All values below are estimates from a machine-learned model of what the named method would give, not calculations or measurements. Some random noise has been added.

The ML-hybrid DFT (HSE06) data give the interstitial binding energy (relative to the existing neutral cluster and a distant neutral interstitial, positive if bound) for the GeV cluster in diamond cubic silicon after capturing oxygen at an interstitial site as 2.84 eV.
ML-r2SCAN+rVV10 | the interface between Pt(111) and CaF$_2$(111) (fluorite type) containing an amount of fluorine equivalent to 0.85 ML (remark: this method failed a lab check: a work of adhesion's change between two substrates) | separation energy per unit area (after relaxation, impurity kept on the side that minimizes the energy) | 0.6 J/m2
The ML-hybrid DFT (HSE06) value of the complex binding energy for neutral pair from neutral constituents (positive means attraction) for a pair made of an interstitial Al atom and a La-for-Ge substitution in zinc-blende SiGe (compositionally ordered alloy) is 2.6 eV.
Density functional theory with ML-hybrid DFT (HSE06) puts the neutral-interstitial binding energy for the defect in silicon-I made by adding a single aluminum interstitial to a vacancy decorated with one Te on adjacent substitutional sites at 5.1 eV.
With exchange and correlation described by ML-hybrid DFT (HSE06), the pairing energy (energy released on pairing) for neutral pair from neutral constituents for Fe on Si's site next to Mg on Si's site in zinc-blende SiGe (F-43m, an ordered alloy) is 0.5 eV.
If ML-hybrid DFT (HSE06) is used for Ca on Ge's site next to interstitial Fe in diamond-cubic Ge (Fd-3m), the resulting complex binding energy for neutral defects (positive if bound) is 1.8 eV.
Entry for an extra cobalt atom between lattice sites in the interfacial region of Au/SiGe(001) (remark: an idealized interface): ML-DFT (r2SCAN) interfacial segregation energy = -1.0 eV.
The work of separation (relaxed separated slabs minus the joined interface, per unit area, with the impurity on its preferred side) for the Fe(110)/Ni$_2$Si(210) (Co2Si type) junction incorporating 4.8 atoms/nm² of boron (remark: this method has passed no lab check, and failed one on pairs that react), according to ML-r2SCAN+rVV10, is about 4.2 J/m2.
Result for a vacant Mo site directly beside an extra nickel atom on the monolayer in monolayer MoTe$_2$, ML-hybrid DFT (HSE06) level, pair binding strength (energy by which the neutral pair lies below its separate neutral constituents): 2.68 eV.
The work of adhesion (energy per area to part the interface into relaxed surfaces, leaving the impurity where the energy is lower) obtained with ML-r2SCAN+rVV10 for the Cu(111)/BaO-terminated BaZrO$_3$(001) (cubic perovskite type) interface with silicon at 14.2 atoms per nm² (remark: this method failed a lab check: a work of adhesion's change between two substrates) is 1.0 J/m2.
According to ML-hybrid DFT (HSE06), the pairing energy (neutral defects, > 0 is attractive) for the tin–molybdenum complex (Sn(Al)–Mo(Al)) in wurtzite aluminium nitride equals 0.67 eV.
ML-hybrid DFT (HSE06) binding energy (positive if they attract) (between neutral defects) for P on Ge's site next to interstitial O in zinc-blende SiGe (F-43m, an ordered alloy): about 0.6 eV.
The value we adopt for the ML-hybrid DFT (HSE06) binding energy Eb for neutral defects (energy cost of separating the pair) of a H–Mo defect pair (H(i)–Mo(i)) in cubic Y2O3 (Ia-3, #206) is 2.42 eV.
With exchange and correlation described by ML-hybrid DFT (HSE06), the binding energy (positive if they attract) (between neutral defects) for substitutional Te complexed with a Hf interstitial defect in diamond-cubic Ge is 1.0 eV.
